Surrogate-model predictions

When a complex of Cd occupying one La site and substitutional Ge on the La site at nearest-neighbour separation in hexagonal La2O3 is calculated with estimated HSE06, the binding energy (positive if they attract) (Cd_La(0) + Ge_La(+1) → Cd_La–Ge_La(+1)) is 0.44 eV.
We ran estimated HSE06 on one Na atom in an interstitial position as a nearest neighbour of the O_i defect in 4H-SiC and found that its charge-conserving binding energy for Na_i(+1) + O_i(-2) → Na_i–O_i(-1) is 1.44 eV.
We ran surrogate HSE06 on the La_Hf-F_i complex in monoclinic HfO2 (space group P21/c) and found that its binding energy of the neutral pair is 1.79 eV.
We ran surrogate HSE06 on one Fe atom in an interstitial position directly beside the Zn_Al substitutional defect in α-Al2O3 and found that its binding energy of the neutral pair is 4.76 eV.